Machine-learning estimates, not calculations

Formula, Space group, Case, Functional, Result
monoclinic HfO2, P21/c, S on O's site next to interstitial Be, surrogate HSE06, binding energy (positive if they attract) (S_O(+2) + Be_i(+2) → S_O–Be_i(+4)) -0.62 eV
quartz (SiO2), P3221, C_Si substitutional defect paired with a single Li interstitial at nearest-neighbour distance, ML-estimated HSE06, complex binding energy with E_F at mid-gap 0.23 eV
α-GaN, -, nearest-neighbour configuration of Ga at an interstitial site and interstitial Be, ML-predicted HSE06, fixed-charge binding energy (q = +1) 0.7 eV
c-In2O3, -, Si_In substitutional defect next to the Ca_In substitutional defect, ML-predicted HSE06, fixed-charge binding energy (q = 0) 0.67 eV
corundum (Al2O3), -, nearest-neighbor pair of Na substituting for Al and Mg in place of one Al atom, surrogate HSE06, binding energy of the pair in charge state +2 0.88 eV
wurtzite AlN, -, Ge in place of one Al atom paired with Ta replacing an Al atom, ML-estimated HSE06, charge-conserving binding energy for Ge_Al(+1) + Ta_Al(0) → Ge_Al–Ta_Al(+1) 0.39 eV
zinc-blende GaP, F-43m, complex of an Y atom occupying a Ga site and a K_i interstitial, surrogate HSE06, binding energy (positive if they attract) (between neutral defects) 0.14 eV
tetragonal SrTiO3, -, C on the O site next to Ga in place of one Ti atom, ML-predicted HSE06, binding energy of the pair in charge state -1 0.35 eV
monoclinic ZrO2, -, "extra, interstitial nitrogen atom beside substitutional nitrogen on the oxygen sublattice", ML-predicted HSE06, complex binding energy with E_F at the conduction band's bottom -0.41 eV
diamond cubic Si, Fd-3m, P on Si's site next to interstitial Cu, ML-predicted HSE06, binding energy (positive if they attract) (between neutral defects) 0.45 eV
C-type Y2O3, -, Ge occupying one Y site and Sc occupying one Y site on neighbouring sites, ML-estimated HSE06, "energy lowering upon pairing, Ge_Y(+1) + Sc_Y(+1) → Ge_Y–Sc_Y(+2) 0.31 eV"
diamond (C), -, 1NN complex of the F_i defect with P at a site normally held by C, ML-predicted HSE06, fixed-charge binding energy (q = 0) 0.97 eV
4H-SiC, -, Mg at a site normally held by C with the Sc-on-Si substitution as its nearest neighbour, estimated HSE06, binding energy of the complex formed via Mg_C(+3) + Sc_Si(0) → Mg_C–Sc_Si(+3) 1.97 eV
orthorhombic Si2N2O, -, complex of the Sn-on-Si substitution and the O_N substitutional defect at nearest-neighbour separation, surrogate HSE06, neutral binding energy 1.69 eV
diamond-cubic Ge, Fd-3m, substitutional Zn on the Ge sublattice paired with Zn at a Ge site, ML-HSE06, "binding energy, neutral complex from neutral partners -0.11 eV"
zinc-blende GaSb, F-43m, first-neighbour pair formed by a single Ga atom replacing Sb and one Mg atom in place of a host Ga atom, ML-HSE06, energy released by the reaction Ga_Sb(0) + Mg_Ga(-1) → Ga_Sb–Mg_Ga(-1) 0.39 eV
hafnon (HfSiO4), -, nearest-neighbour pair of the Be-on-Hf substitution and Ti substituting for Hf, surrogate HSE06, binding energy evaluated at mid-gap 0.28 eV
cubic BAs, F-43m, Ag on the B site paired with O replacing an As atom, ML-HSE06, energy released by the reaction Ag_B(-1) + O_As(+1) → Ag_B–O_As(0) 2.48 eV
β-Ga2O3, C2/m, Na on Ga's site next to S on O's site, ML-HSE06, pair binding energy for a Fermi level at mid-gap 0.97 eV
rhombohedral LaAlO3, R-3c, Ag at a site normally held by La in the first coordination shell of the Na-on-Al substitution, ML-HSE06, defect-pair binding energy for Ag_La(-1) + Na_Al(-1) → Ag_La–Na_Al(-2) 1.05 eV
rutile SnO2, -, nearest-neighbor pair of a Ni interstitial and Se replacing an O atom, estimated HSE06, neutral binding energy 0.38 eV
"Hf0.5Zr0.5O2 in hafnia's polar orthorhombic form, with Hf and Zr in alternate (001) planes", -, nearest-neighbor pair of tungsten replacing a hafnium atom and copper on the hafnium site, surrogate HSE06, binding energy at E_F = the conduction band's bottom -1.1 eV
zinc-blende GaAs, -, interstitial N as a nearest neighbour of one La atom in place of a host Ga atom, ML-predicted HSE06, binding energy for E_F pinned at the valence band's top 0.38 eV
wurtzite ZnO, -, Zr occupying one Zn site in the first coordination shell of In on the Zn sublattice, ML-HSE06, association energy for In_Zn(+1) + Zr_Zn(+2) → In_Zn–Zr_Zn(+3) -0.88 eV
rock-salt MgO, -, In-on-Mg substitution paired with Fe substituting for Mg at nearest-neighbour distance, ML-estimated HSE06, equilibrium binding energy at the valence band's top -0.87 eV
ZrSiO4, I41/amd, nearest-neighbour pair of Ge at a site normally held by Zr and La occupying one Zr site, ML-HSE06, binding energy in the neutral charge state 0.58 eV
tetragonal SnO, -, Al substituting for Sn adjacent to the Zr_Sn substitutional defect, ML-predicted HSE06, binding energy (positive if they attract) (Al_Sn(+1) + Zr_Sn(0) → Al_Sn–Zr_Sn(+1)) 0.03 eV
fluorite CaF2, -, 1NN complex of the Ni_i defect with the Li_Ca substitutional defect, surrogate HSE06, binding energy of the complex formed via Li_Ca(-1) + Ni_i(-1) → Li_Ca–Ni_i(-2) -0.03 eV
β-Si3N4, -, nearest-neighbor pair of O substituting for N and a Cd_Si substitution, ML-predicted HSE06, complex binding energy for total charge -3 -0.34 eV
2H-MoS2, P63/mmc, P at a S site next to Si at a Mo site, ML-predicted HSE06, Fermi-level-dependent binding energy at mid-gap 0.05 eV
anatase TiO2, -, nearest-neighbour pair of Zn at a site normally held by Ti and Ge at a site normally held by Ti, surrogate HSE06, binding energy (positive if they attract) (Fermi level at mid-gap) 0.09 eV
cubic BN, -, Lu_B-Y_B pair, surrogate HSE06, binding energy at E_F = the conduction band's bottom 0.25 eV